Surrogate-model predictions

Formula, Functional, Remark, Ideal work of separation [J/m²]
Ce(001)/Nb2C(01−12) (anti-CdI2 structure) stack, ML-r2SCAN+rVV10, "this method has passed no lab check, and failed one on pairs that react", 3.05